Estimates, from a fitted model

ML-estimated highest zone-center phonon frequency [cm-1]
Nd6Mg3ZrSn3Se20 | 266
TaAs2F7 | 734
GaIn0.01Al0.99Sb2 | 329
Rb2SiCdTe4 | 355
Mg2C | 405
MnPdO2 | 646
dichromium carbide | 646
Li2SeS3 (#14) | 447
C6Br4Se2 | 1396
KCdBi | 136
Y2MnMgO6 | 672
NiGeSe3 (#51) | 314
Fe0.7Mn0.3H2SO5 | 2907
K2AgBiAu2Br12 | 230
Rb2MgP2O7 (#14) | 1151
Mg2As0.77P1.23O7 | 1214
Cs2EuHgI4Cl2 | 196
CsZrAsO5 | 959
Cs9O2 (#11) | 230
CoS3O10 | 1393
Ge2H2O3 | 2121
CeSmCrH3O6 | 2113
Eu3MgSb2O9 | 685
Ba4Fe6O13 | 757
ZrNi2Sb | 223
LaYbS | 213
Al0.03In0.97As | 276
Nd2SeS2 (#164) | 263
MnNi3Pb2O8 | 649
Fe2P2Se5S | 550
Eu5Y3O12 | 606
LaGa3(BO3)4 (#155) | 1335